Learned estimates of DFT results for possibly hypothetical materials:

With ML-r²SCAN, we obtain for CsCu3TiSe4 (space group P2, monoclinic) (remark: without LO-TO splitting) an ω_max(Γ) of 352 1/cm.
Calculations on Mn5Ni4GeO16 (space group P2_1, monoclinic) with ML-r²SCAN+U (remark: without LO-TO splitting) yield an ω_max(Γ) of 731 1/cm.
With ML-r²SCAN, we obtain for Li2Cu2As2AuO9 (space group Pna2_1, orthorhombic) (remark: without LO-TO splitting) an ω_max(Γ) of 879 1/cm.
Calculations on Ni2PdAl (space group P4/mmm, tetragonal) with ML-r²SCAN (remark: without LO-TO splitting) yield an ω_max(Γ) of 328 1/cm.
Calculations on ScSbSe3 (space group Pnma, orthorhombic) with ML-r²SCAN+rVV10 (remark: without LO-TO splitting) yield an ω_max(Γ) of 277 1/cm.
With ML-r²SCAN+D4, we obtain for Be6TiGe2O12 (space group P-1, triclinic) (remark: without LO-TO splitting) an ω_max(Γ) of 999 1/cm.
With ML-r²SCAN, we obtain for La6Np2H3O12F (space group Fdd2, orthorhombic) (remark: without LO-TO splitting) an ω_max(Γ) of 1788 1/cm.
Calculations on Na2Si2O5 (space group Pbcn) with ML-HSE06 (remark: without LO-TO splitting) yield an ω_max(Γ) of 1212 1/cm.
Calculations on Ba6Sr4Zr2Ga2OsTa2W3O30 (space group P3m1, trigonal) with ML-r²SCAN+U (remark: without LO-TO splitting) yield an ω_max(Γ) of 855 1/cm.
Calculations on HgZnS2 (space group P3m1) with ML-r²SCAN (remark: without LO-TO splitting) yield an ω_max(Γ) of 313 1/cm.
Calculations on BiNi2O2(PO4) (space group Cmcm) with ML-r²SCAN+U (remark: without LO-TO splitting) yield an ω_max(Γ) of 1116 1/cm.
With ML-r²SCAN, we obtain for Ba7LiIn14Sn7P31 (space group I-42m) (remark: without LO-TO splitting) an ω_max(Γ) of 393 1/cm.
Calculations on Be3ZnCd2Se6 (space group P-4, tetragonal) with ML-r²SCAN+rVV10 (remark: without LO-TO splitting) yield an ω_max(Γ) of 512 1/cm.
With ML-r²SCAN+rVV10, we obtain for LiBiS2 (space group Fd-3m, cubic) (remark: without LO-TO splitting) an ω_max(Γ) of 271 1/cm.
With ML-r²SCAN+rVV10, we obtain for InSn2 (space group C2/m, monoclinic) (remark: without LO-TO splitting) an ω_max(Γ) of 145 1/cm.
With ML-r²SCAN, we obtain for Li2Cu3Ge4O12 (space group P-1, triclinic) (remark: without LO-TO splitting) an ω_max(Γ) of 855 1/cm.
Calculations on K6Na3TbNb4O16 (space group C2/c) with ML-r²SCAN (remark: without LO-TO splitting) yield an ω_max(Γ) of 834 1/cm.
Calculations on Ca8PN4 (space group F-43m, cubic) with ML-r²SCAN (remark: without LO-TO splitting) yield an ω_max(Γ) of 492 1/cm.
Calculations on Si6As8Se3 (space group Imm2) with ML-r²SCANh (remark: without LO-TO splitting) yield an ω_max(Γ) of 482 1/cm.
Calculations on Ta3Fe9Sn3Ru (space group I-42m) with ML-r²SCAN (remark: without LO-TO splitting) yield an ω_max(Γ) of 285 1/cm.
With ML-r²SCAN, we obtain for La6U3V2Se4O35 (space group Cc, monoclinic) (remark: without LO-TO splitting) an ω_max(Γ) of 926 1/cm.
Calculations on DyCr2Ge2 (space group I4/mmm, tetragonal) with ML-r²SCAN (remark: without LO-TO splitting) yield an ω_max(Γ) of 270 1/cm.
Calculations on Mn2PtSe6 (space group C2/m, monoclinic) with ML-r²SCAN+rVV10 (remark: without LO-TO splitting) yield an ω_max(Γ) of 284 1/cm.
Calculations on SrC2O2N2 (space group R3c, rhombohedral) with ML-r²SCAN (remark: without LO-TO splitting) yield an ω_max(Γ) of 1581 1/cm.
With ML-r²SCAN+U, we obtain for KFe(CO3)2 (space group R-3, rhombohedral) (remark: without LO-TO splitting) an ω_max(Γ) of 1467 1/cm.
Calculations on Ba2NbBi8 (space group Cm, monoclinic) with ML-r²SCAN (remark: without LO-TO splitting) yield an ω_max(Γ) of 163 1/cm.
With ML-r²SCAN, we obtain for Cu2SiAu3 (space group Cmc2_1, orthorhombic) (remark: without LO-TO splitting) an ω_max(Γ) of 346 1/cm.
With ML-r²SCAN+rVV10, we obtain for CuZnMnSnSe4 (space group I-4, tetragonal) (remark: without LO-TO splitting) an ω_max(Γ) of 221 1/cm.
With ML-r²SCAN, we obtain for TlNbO4 (space group P2_12_12, orthorhombic) (remark: without LO-TO splitting) an ω_max(Γ) of 804 1/cm.
With ML-r²SCAN, we obtain for BeGeN2 (space group I-42d) (remark: without LO-TO splitting) an ω_max(Γ) of 835 1/cm.
With ML-r²SCAN+U, we obtain for Ca3Fe2Si4O14 (space group Cm) (remark: without LO-TO splitting) an ω_max(Γ) of 1069 1/cm.
Calculations on Ba2AlUO6 (space group I4/mmm, tetragonal) with ML-r²SCAN+U (remark: without LO-TO splitting) yield an ω_max(Γ) of 740 1/cm.